Estimates, from a fitted model

Columns: ML-estimated compression modulus [gigapascals]; ML-estimated elastic modulus [GPa]
Ce3SbI3 | 30.4 40
MgH | 43.4 65
Nd3Al0.96Ga0.04N | 78 130
Ta0.01BW0.99 | 373 528
VAu3B | 165 140
Na2WBr6 | 14.3 17
Na6Hf2O7 | 72 110
CoMg2O4 | 149 180
SrCdGe2O6 | 97 120
PtFe4P12 | 171 320
ordered Ta0.5Nb0.5ScO4 | 189 210
LuMnGe | 99 140
Sr2Pd2OSe2F2 | 68 80
Ca2LiTeO6 | 108 140
ScHS2 | 34.5 51
Fe0.95Ru0.1Te | 35.3 53
BaCe0.71Y0.29O2.925 | 106 140
Ba0.09Eu0.91O | 102 130
Sr0.2Ca0.8Sb2 | 36.4 53
ZrFe3O6 | 180 190
CrGeNi | 141 150
YCo0.99Cu0.01O3 | 195 250
La2(WSe4)3 | 33.6 41
La2CaAl2O7 | 162 240
TeCl2 | 14.9 21
B2SbMo5 | 245 300
Cr0.09Te3Bi1.91 (R-3m) | 34.0 47
EuCd3S4 | 58 62
SmAs12Os4 | 147 200
LiCe9S16O35 | 49.5 65
monoclinic Ta7P4 (C2/m) | 229 290
Mn0.91Fe0.09CuGe | 99 140